Read every value below as a machine-learned estimate of what the stated method would give, not as a calculation or measurement. Some random noise has been added.

What does surrogate DFT-HSE06 give for the binding energy Eb for neutral defects (positive if bound) of N on O's site next to interstitial Pt in α-Al2O3 (R-3c)? 5.7 eV.
Within surrogate DFT-HSE06, the pair binding energy (positive means attraction) for neutral pair from neutral constituents for a complex of the copper interstitial and an antimony-for-selenium substitution (Cuᵢ–Sb_Se) in cubic ZnSe comes to 2.2 eV.
For the complex formed by a Li dopant on a Ga site and a Co dopant on a Ga site in GaSb, surrogate DFT-HSE06 gives the binding energy (positive if they attract) (between neutral defects) as 0.2 eV.
Evaluating the binding energy (positive if they attract) (between neutral defects) for F on O's site next to Pd on Mg's site in MgO (Fm-3m) with surrogate DFT-HSE06 gives about 2.66 eV.
With surrogate DFT-HSE06, the pair binding energy for neutral pair from neutral constituents (positive = bound) for a Re–Nb defect pair (Re_B–Nb_i) in zinc-blende BAs is 1.2 eV.
Surrogate DFT-HSE06 complex binding energy for neutral defects (isolated defects minus complex) for the Sn-C pair (Sn$_{Al}$–C$_{O}$) in θ-aluminum(III) oxide (C2/m, no. 12): 3.1 eV.
System: Mo on In's site next to interstitial F in CuAu-I ordered InGaAs2 (P-4m2, an ordered alloy); functional: surrogate DFT-HSE06; complex binding energy (neutral defects, positive = bound): 1.24 eV.
The surrogate DFT-HSE06 data give the binding energy (positive if they attract) (between neutral defects) for Bi on N's site next to Ca on Al's site in wurtzite AlN (P63mc) as 0.6 eV.
Going by surrogate DFT-HSE06, the association energy (neutral defects, positive if bound) for Sb on O's site next to interstitial Na in alpha-SnO (P4/nmm) should be 0.9 eV.
Property: neutral complex binding energy; system: a pair of adjacent defects in 1L MoSe2 comprising an added Nb atom on top of the layer and one La atom in place of a host Mo atom; surrogate DFT-HSE06 value: 3.6 eV.
Entry for As replacing O next to Ca replacing Al (As_O–Ca_Al) in θ-aluminium oxide (C2/m, no. 12): surrogate DFT-HSE06 binding energy (positive if they attract) (between neutral defects) = 1.18 eV.
Here the E_bind (neutral pair from neutral constituents, energy cost of separating the pair) for a substitutional P impurity at the O site paired with a substitutional P impurity at the Sn site in cassiterite (tin dioxide) is given by surrogate DFT-HSE06 as 3.7 eV.
Our surrogate DFT-HSE06 estimate of the complex binding energy (> 0 is attractive) for neutral pair from neutral constituents for the carbon-lithium pair (C_i–Li_i) in rutile tin dioxide is about 1.2 eV.
[surrogate DFT-HSE06] The binding energy (positive if they attract) (between neutral defects) for the complex formed by Ba on the Ga site and S in an interstitial position in alpha-GaN is 1.3 eV.
Density functional theory with surrogate DFT-HSE06 puts the pairing energy (neutral defects, isolated defects minus complex) for a pair made of substitutional Au on the In site and substitutional Br on the O site (Au_{In}–Br_{O}) in IGZO (InGaZnO4) (P2/m, an ordered alloy) at 1.7 eV.
The surrogate DFT-HSE06 binding energy of the complex (neutral pair from neutral constituents, energy released on pairing) for a nearest-neighbor v_B–Mo_i pair in cubic BAs is about 3.6 eV.
The surrogate DFT-HSE06 value of the binding energy (positive if they attract) (between neutral defects) for an interstitial vanadium atom adjacent to Ca at the Be position in wurtzite BeO is 0.29 eV.
Result for an O vacancy complexed with a substitutional Mn impurity at the Hf site in o-HfO2 (Pca21, #29), surrogate DFT-HSE06 level, pairing energy (energy cost of separating the pair) for neutral defects: 3.6 eV.
